Provenance: each value below was estimated by a machine-learned model emulating the named method, and none was calculated or measured. Some random noise has been added.

Q: What is the ML-predicted r2SCAN+rVV10 relaxed separation work (lower of the values for leaving the impurity on the film or on the substrate) for Al(111) bonded to HfO2(001) (tetragonal zirconia structure) with 6.3e14 atoms/cm² of O in between (remark: this method failed a lab check: a work of adhesion's change between two substrates)? A: about 1.4 J/m2.
ML-predicted r2SCAN | an interface holding 0.83 ML of F between Au(111) and PdCoO2(01-12) (delafossite structure) (remark: not checked against measurements) | work of separation (relaxed separated slabs minus the joined interface, per unit area, with the impurity on its preferred side) | 1.31 J/m2
With the ML-predicted r2SCAN+rVV10 functional, the impurity-modified work of separation for Ag(111) on Ta3N5(011) (pseudobrookite structure) with B at a coverage of 0.47 ML trapped beneath the film (remark: this method failed its lab check) works out to 1.4 J/m2.
Within ML-predicted r2SCAN, the relaxed interfacial work of separation for the interface between Sn(100) and C-ended WC(0001) (tungsten carbide structure) containing 8.5 atoms/nm² of N (remark: not checked against measurements) comes to about 1.91 J/m2.
Checked the ML-predicted r2SCAN relaxed film-substrate work of separation for W(110) deposited over 6.9 atoms/nm² of F on V-ended V3Si(001) (A15 structure) (remark: not checked against measurements) and got about 1.39 J/m2.
The short answer is that the ML-predicted r2SCAN relaxed work of separation for Sn(100) deposited over 7.6 atoms of B per square nanometre on B-ended ScB2(11-21) (aluminium diboride structure) (remark: not checked against measurements) is about 0.99 J/m².
For a system consisting of a film of Pb(111) on X1 oxyorthosilicate-type La2SiO5(100) with O at a coverage of 0.60 ML at the interface (remark: not checked against measurements), the ML-predicted r2SCAN relaxed adhesion energy (work per area to split the interface, minimized over which surface keeps the impurity) is about 0.7 J/m².
ML-predicted r2SCAN predicts the work of separation for Sb(0001) in contact with FeSi-type CoSi(001) across an interface containing a sheet density of 1.3e15 Mg atoms per cm² (remark: not checked against measurements) to be 1.1 J/m².
For rock salt-type TaN(001) covered first with a sheet density of 4.2e14 S atoms per cm² and then with Ni(001) (remark: this method has passed no lab check, and failed one on pairs that react), the relaxed separation work at the ML-predicted r2SCAN+rVV10 level of theory is about 1.8 J/m2.
ML-predicted r2SCAN+rVV10 | Ag(001) on RuB2(110) (ruthenium diboride structure) with 0.62 ML of N between them (remark: this method has passed no lab check, and failed one on pairs that react) | relaxed work of adhesion | about 1.88 J/m²
